A fitted model's guesses for materials that may not exist (not first-principles results):

When 1L zirconium nitride chloride/Ta<sub>2</sub>Se is calculated with ML-r2SCAN+rVV10, the work of adhesion W<sub>adh</sub> for rigid separation is 0.31 J m-2.
We ran ML-r2SCAN+rVV10 on HgMgTe2 in P63/mmc (at 300 K) and found that its lattice thermal conductivity κ<sub>l</sub> in the absence of isotopic disorder is 1.29 W/m·K.
We ran ML-r²SCAN on melt-quenched amorphous B<sub>0.89</sub>Ta<sub>0.11</sub> (remark: a learned potential made the glass) and found that its mass density is 7.14 g/cc.
We ran ML-r²SCAN on a K<sub>2</sub>Te<sub>2</sub>O<sub>3</sub>(120) slab in Pnma, No. 62 and found that its ionization potential is 4.68 eV.
We ran an ML model of a learned potential on melt-quenched amorphous S<sub>0.46</sub>As<sub>0.37</sub>Ge<sub>0.09</sub>Se<sub>0.08</sub> and found that its mass density is 3.22 g/cc.
When the interface of Sr<sub>0.5</sub>Ba<sub>0.5</sub>TiO<sub>3</sub> with Pb<sub>0.5</sub>Sr<sub>0.5</sub>SnO<sub>3</sub> grown on KNbO<sub>3</sub>(001) is calculated with an ML model of a dielectric-dependent hybrid + spin-orbit coupling (remark: this method failed a lab check), the conduction band offset of Sr<sub>0.5</sub>Pb<sub>0.5</sub>SnO<sub>3</sub> with respect to Ba<sub>0.5</sub>Sr<sub>0.5</sub>TiO<sub>3</sub> is 0.37 eV.
We ran ML-r²SCAN on AgC<sub>6</sub>H<sub>4</sub>O<sub>3</sub>S·H<sub>2</sub>O in P2<sub>1</sub>/c, No. 14 and found that its ion-clamped dielectric constant (r²SCAN) is 3.15.
When the (011) surface of CsSCN in Pnma is calculated with ML-r²SCAN, the r2SCAN-calculated oxygen adsorption energy ΔE_O is 2.17 eV.